Q: What does ML-r2SCAN+rVV10 give for amorphous Se69Si14Te17 (remark: a learned potential made the glass)?
A: The ρ is 4.18 g/cm^3.

Q: What does ML-r2SCAN+rVV10 give for amorphous Zr0.56Ge0.3Si0.09K0.05O1.925 (remark: a learned potential made the glass)?
A: The ρ is 4.68 g/cm^3.

Task: estimate the ML-r2SCAN+rVV10 result for amorphous Nb0.9Ta0.1O2.5 (remark: a learned potential made the glass).
Answer: ρ 4.40 g/cm^3

Q: What does ML-r2SCAN+rVV10 give for amorphous Zn89Nb11 oxynitride with 22% N (remark: a learned potential made the glass)?
A: The ρ is 5.49 g/cm^3.

Q: What does ML-r2SCAN+rVV10 give for amorphous Al48Hf24Si15La13 oxide (remark: a learned potential made the glass)?
A: The ρ is 5.22 g/cm^3.

Task: estimate the ML-r2SCAN+rVV10 result for amorphous Hf0.82Al0.1Y0.08OxNy (N/(N+O) = 0.15) (remark: a learned potential made the glass).
Answer: ρ 8.86 g/cm^3

Task: estimate the ML-r2SCAN+rVV10 result for amorphous Sn44As42W14 oxide (remark: a learned potential made the glass).
Answer: ρ 5.36 g/cm^3

Q: What does ML-r2SCAN+rVV10 give for amorphous Zr0.72Ti0.13Al0.09Hf0.06O1.955 (remark: a learned potential made the glass)?
A: The ρ is 5.43 g/cm^3.

Q: What does ML-r2SCAN+rVV10 give for amorphous Zn45Ge45W10 oxide (remark: a learned potential made the glass)?
A: The ρ is 5.14 g/cm^3.

Q: What does ML-r2SCAN+rVV10 give for amorphous Ge37Ta14Te49 (remark: a learned potential made the glass)?
A: The ρ is 6.22 g/cm^3.

Q: What does ML-r2SCAN+rVV10 give for amorphous Al0.72Si0.28OxNy (N/(N+O) = 0.32) (remark: a learned potential made the glass)?
A: The ρ is 3.02 g/cm^3.

Task: estimate the ML-r2SCAN+rVV10 result for amorphous Bi50Ir50 oxide (remark: a learned potential made the glass).
Answer: ρ 8.79 g/cm^3

Q: What does ML-r2SCAN+rVV10 give for amorphous Si0.8K0.13Nb0.07O1.84 (remark: a learned potential made the glass)?
A: The ρ is 2.35 g/cm^3.

Task: estimate the ML-r2SCAN+rVV10 result for amorphous Zr0.82Y0.1Si0.08O1.95 (remark: a learned potential made the glass).
Answer: ρ 5.26 g/cm^3

Task: estimate the ML-r2SCAN+rVV10 result for amorphous Zr85Ba15 oxide (remark: a learned potential made the glass).
Answer: ρ 5.41 g/cm^3

Task: estimate the ML-r2SCAN+rVV10 result for amorphous Si59Al23P18 oxide (remark: a learned potential made the glass).
Answer: ρ 2.32 g/cm^3

Task: estimate the ML-r2SCAN+rVV10 result for amorphous Hf0.87Al0.13OxNy (N/(N+O) = 0.34) (remark: a learned potential made the glass).
Answer: ρ 9.32 g/cm^3

Q: What does ML-r2SCAN+rVV10 give for amorphous Nb33As7In60 (remark: a learned potential made the glass)?
A: The ρ is 7.59 g/cm^3.

Q: What does ML-r²SCAN give for amorphous Zr31Cu31Mo22N16 (remark: a learned potential made the glass)?
A: The ρ is 7.83 g/cm^3.

Task: estimate the ML-r2SCAN+rVV10 result for amorphous Sb39Cr23Se38 (remark: a learned potential made the glass).
Answer: ρ 5.50 g/cm^3

Task: estimate the ML-r2SCAN+rVV10 result for amorphous Zn0.65Al0.14Sn0.15Si0.06O1.28 (remark: a learned potential made the glass).
Answer: ρ 5.23 g/cm^3

Q: What does ML-r2SCAN+rVV10 give for amorphous S63Si16W21 (remark: a learned potential made the glass)?
A: The ρ is 4.32 g/cm^3.

Task: estimate the ML-r2SCAN+rVV10 result for amorphous Hf71La17Ti12 oxide (remark: a learned potential made the glass).
Answer: ρ 8.26 g/cm^3

Q: What does ML-r2SCAN+rVV10 give for amorphous Si0.38K0.32Na0.3O1.07 (remark: a learned potential made the glass)?
A: The ρ is 2.50 g/cm^3.

Q: What does ML-r2SCAN+rVV10 give for amorphous Si0.68Al0.27Ca0.05OxNy (N/(N+O) = 0.42) (remark: a learned potential made the glass)?
A: The ρ is 2.83 g/cm^3.

Q: What does ML-r2SCAN+rVV10 give for amorphous Ge22S14Se43Si21 (remark: a learned potential made the glass)?
A: The ρ is 3.59 g/cm^3.

Q: What does ML-r2SCAN+rVV10 give for amorphous Hf58Zr18Ta16Pb8 oxide (remark: a learned potential made the glass)?
A: The ρ is 8.46 g/cm^3.

Task: estimate the ML-r2SCAN+rVV10 result for amorphous Ge34As25Mg20Se21 (remark: a learned potential made the glass).
Answer: ρ 4.49 g/cm^3

Task: estimate the ML-r²SCAN result for amorphous Co12Mo76N12 (remark: a learned potential made the glass).
Answer: ρ 9.59 g/cm^3

Q: What does ML-r2SCAN+rVV10 give for amorphous Al0.66Ti0.31P0.03O1.685 (remark: a learned potential made the glass)?
A: The ρ is 3.40 g/cm^3.

Q: What does ML-r2SCAN+rVV10 give for amorphous Ge30Se7Te63 (remark: a learned potential made the glass)?
A: The ρ is 5.30 g/cm^3.

Q: What does ML-r2SCAN+rVV10 give for amorphous Hf0.88Ti0.12O2 (remark: a learned potential made the glass)?
A: The ρ is 8.91 g/cm^3.